Compound & Space group & Case & Functional & Remark & Result \\
\hline
RbNb2AtO8 & P21/m & - & ML-r2SCAN & - & hole mass 3.6 m_e \\
YPb$_{3}$ on 3C-SiC (001) & - & - & ML-r2SCAN with HSE06 band edges & this method failed a lab check & electron barrier 0.33 eV \\
GaNdRh(100) surface & Pnma & - & ML-r2SCAN & - & work function 2.59 eV \\
vanadium disilicide on gallium nitride (10-10) & - & - & ML-r2SCAN & - & interface energy 2.00 J/m² \\
MgN & Cmcm & - & ML-r2SCAN & - & formation energy -0.57 eV per atom \\
BiRu on amorphous HfO2 with 2 O/nm² between them & - & - & ML-r2SCAN & a learned potential made the glass & unrelaxed work of separation 1.06 J/m² \\
Nd10S19 & P42/n & F on S's site & ML-r2SCAN with HSE06 band edges & further charges may be stable; 4f levels left out & transition level above valence band (+1/0) 1.18 eV \\
LaInO3 & Pnma & - & ML-G0W0 with spin-orbit coupling & - & estimated band gap 4.68 eV \\
Er$_{3}$Si$_{5}$(11-21) surface & P-62m & - & ML-PBEsol & - & work function 3.95 eV \\
BaGa2Ge2O8 & P21/c & (102) surface & ML-r2SCAN & - & ionization potential 6.62 eV \\
LuThIr4 & F-43m & - & ML-r2SCAN & - & shear modulus 92 GPa \\
hafnium zirconium yttrium oxide glass (Hf$_{0.72}$Zr$_{0.17}$Y$_{0.11}$O$_{1.945}$) & - & - & ML-r2SCAN+rVV10 & a learned potential made the glass & formation energy -3.74 eV/atom \\